Neural-network predictions for known or invented materials.

[ML-r2SCAN+U] BaSrMnWO6 (F-43m): vibrational free energy (1000 K) = -286 meV/atom
[ML-r2SCAN with HSE06's shift] SiC0.429 glass (2.384 g/cm3) (remark: a learned potential made the glass; this method failed a lab check): refractive index at 633 nm = 3.6
[ML-r2SCAN+U and HSE06] CoB4O7 (cobalt tetraborate) (P21/m): strongest infrared line's intensity = 1992 km/mol
[ML-r2SCAN] RaSr5O6 (131) surface (C2/m): filled surface states above valence top = 0.17 eV